Machine-learning estimates, not calculations

We ran ML-HSE on a pair made of an In atom occupying a Zr lattice site and a Mg atom occupying a Zr lattice site in baddeleyite (ZrO$_{2}$) and found that its E$_{b}$ (neutral pair from neutral constituents, positive means attraction) is 0.89 eV.
When a pair made of a substitutional F atom and a substitutional N atom in diamond (C) is calculated with estimated HSE (remark: shallow levels aren't counted), the E(-/2-) - E$_{VBM}$ is 4.84 eV.
When Hf on Ga's site next to Si on Ga's site in beta-Ga2O3 in C2/m is calculated with ML-predicted HSE, the E$_{b}$ (Fermi level at the host's own trapped hole's level, positive means attraction) is -0.28 eV.
When a pair made of an Al atom occupying a Hf lattice site and the Hf vacancy in monoclinic HfO$_{2}$ is calculated with ML-estimated HSE, the E$_{b}$ (Al$_{Hf}^{0}$ + V$_{Hf}^{0}$ ⇌ (Al$_{Hf}$–V$_{Hf}$)$^{0}$, positive means attraction) is 1.17 eV.
We ran ML-estimated HSE on a pair made of an As atom occupying a N lattice site and a H interstitial defect in wurtzite AlN and found that its E$_{b}$ (As$_{N}^{0}$ + H$_{i}^{+}$ ⇌ (As$_{N}$–H$_{i}$)$^{+}$, positive means attraction) is 0.55 eV.
When a pair made of the Si vacancy and a Mn interstitial defect in 3C-SiC in No. 216 is calculated with ML-predicted HSE, the E$_{b}$ (V$_{Si}^{-}$ + Mn$_{i}^{0}$ ⇌ (V$_{Si}$–Mn$_{i}$)$^{-}$, positive means attraction) is 3.69 eV.
We ran ML-HSE on a pair made of an O atom occupying a N lattice site and a Cl interstitial defect in wurtzite GaN in No. 186 (remark: shallow levels aren't counted) and found that its E(2+/+) - E$_{VBM}$ is 1.6 eV.
When the Re–vacancy pair moving on the B sublattice in BN in No. 216 (zinc-blende, charge state -4) is calculated with ML-estimated r²SCAN, the migration barrier is 3.56 eV.
When Y on Mg's site next to interstitial F in MgO in Fm-3m is calculated with ML-predicted HSE, the E$_{b}$ (Y$_{Mg}^{+}$ + F$_{i}^{-}$ ⇌ (Y$_{Mg}$–F$_{i}$)$^{0}$, positive means attraction) is 0.86 eV.
When Br hopping between interstitial positions in ZnS in No. 216 (zinc-blende, charge state +1) is calculated with ML-predicted r²SCAN, the migration barrier is 0.64 eV.
We ran surrogate r²SCAN on the vanadium–vacancy pair moving on the Si sublattice in Si in No. 227 (diamond-cubic, charge state +1) and found that its migration barrier is 1.6 eV.
We ran surrogate r²SCAN on Cr hopping between interstitial positions in ZnO in No. 186 (wurtzite, charge state +1) and found that its migration barrier is 0.63 eV.